1. non-crystalline Si₇Sb₈Se₂₆S₅₉ (at.%): an ML model of a learned potential ρ 2.88 g/cc
2. non-crystalline In₅Ge₇Te₅₅Se₃₃ (at.%): an ML model of a learned potential ρ 5.21 g/cc
3. non-crystalline Ge₂₆As₂₉Te₄₅ (at.%): an ML model of a learned potential ρ 5.13 g/cc
4. non-crystalline Si₉As₂₄Se₆₇ (at.%): an ML model of a learned potential ρ 3.89 g/cc
5. non-crystalline (TiO₂)₀.₈₀₂(Y₂O₃)₀.₁₂₆(Ta₂O₅)₀.₀₇₂: an ML model of a learned potential ρ 5.03 g/cc
6. non-crystalline (SiO₂)₀.₇₇₃(La₂O₃)₀.₂₂₇: an ML model of a learned potential ρ 3.90 g/cc
7. amorphous La60Sb40 oxynitride with 9% N: an ML model of a learned potential ρ 5.54 g/cc
8. non-crystalline (Al₂O₃)₀.₄₈₁(SrO)₀.₃₂₆(SiO₂)₀.₁₁₉(TiO₂)₀.₀₇₄: an ML model of a learned potential ρ 3.22 g/cc
9. amorphous As39Ge11Si28S17Se5: an ML model of a learned potential ρ 3.62 g/cc
10. non-crystalline (MgO)₀.₅₈₈(SiO₂)₀.₂₈₂(Ga₂O₃)₀.₁₃: an ML model of a learned potential ρ 3.12 g/cc
11. amorphous Al55Sb37Y8 oxide: an ML model of a learned potential ρ 3.98 g/cc
12. amorphous Si57Ta22Co21 oxide: an ML model of a learned potential ρ 3.58 g/cc
13. non-crystalline Sb₂₃Te₉Se₆₈ (at.%): an ML model of a learned potential ρ 5.03 g/cc
14. non-crystalline Ga₆As₅₃Te₂₁Se₂₀ (at.%): an ML model of a learned potential ρ 4.83 g/cc
15. amorphous Ga42S44Se14: an ML model of a learned potential ρ 3.65 g/cc
16. non-crystalline Ge₂₃As₇Te₂₉Se₄₁ (at.%): an ML model of a learned potential ρ 4.57 g/cc
17. amorphous As57Ga8S30Te5: an ML model of a learned potential ρ 4.01 g/cc
18. amorphous As27Ge10Sb42Te21: an ML model of a learned potential ρ 5.70 g/cc
19. non-crystalline (GeO₂)₀.₈₁(Al₂O₃)₀.₁₉: an ML model of a learned potential ρ 3.21 g/cc
20. amorphous Mg49Sb34Sc17 oxide: an ML model of a learned potential ρ 4.02 g/cc
21. amorphous Si63Ta37 oxynitride with 10% N: an ML model of a learned potential ρ 4.11 g/cc
22. non-crystalline Si₅As₆₀Se₁₁S₂₄ (at.%): an ML model of a learned potential ρ 3.70 g/cc
23. non-crystalline Ge₈₈As₃Sb₉ (at.%): an ML model of a learned potential ρ 5.01 g/cc
24. non-crystalline SiO₂–Ta₂O₅ (90.1 mol% SiO₂, 9.9 mol% Ta₂O₅): an ML model of a learned potential ρ 3.07 g/cc